Approximate values from a learned model (not calculations):

* a-Ga–Ge–Si–Te–Se (35 at.% Ga, 18 at.% Ge, 19 at.% Si, 6 at.% Te and 22 at.% Se): an ML model of a learned potential mass density (ρ) 4.58 g/cm^3
* P-4m2 AlInAs2(100) [zincblende (110)] deposited on Cmc21 BaZnF4(010): ML-r2SCAN+rVV10 with HSE06 band edges valence band discontinuity ΔEv (positive if higher in AlInAs2) 5.51 eV
* Ca3Ge2 (P4/mbm): ML-r2SCAN meta-GGA plasma energy ħω_p 2.52 eV
* hexagonal HoInO3: ML-r2SCAN meta-GGA εs 12.5
* Au3SnS (Pmmn): ML-r2SCAN+rVV10 E_form -0.07 eV/atom
* a-Ta-Si-Y-Ti-O-N (cation ratio Ta:Si:Y:Ti = 38:28:17:17, N/(N+O) = 0.31): ML-r2SCAN meta-GGA (remark: a learned potential made the glass) predicted Eg including tail states 2.43 eV
* BaZnGaF7 (P21/c), at 300 K: ML-r2SCAN+rVV10 lattice thermal conductivity κ_pure of isotopically pure material 1.53 W m⁻¹ K⁻¹
* Ca3ZnCoO6 (C2/c), neutral oxygen vacancy, O-rich: ML-r2SCAN+U ΔEf 2.29 eV
* Ba2YAlS5 (Cmc21), (010) surface, from the bulk band edges: ML-r2SCAN+rVV10 valence band maximum below the vacuum level 6.48 eV
* La6Ga13Al4Si4As13 (F-43m), (210) surface: ML-r2SCAN+rVV10 E_surf 0.98 J/m²
* a-Ca-Si-O-N (cation ratio Ca:Si = 57:43, N/(N+O) = 0.31): ML-r2SCAN+rVV10 (remark: a learned potential made the glass) E_form -2.62 eV/atom
* Li2Mn3Mo3H2O14 (P-1): ML-r2SCAN meta-GGA bulk modulus B0 59 GPa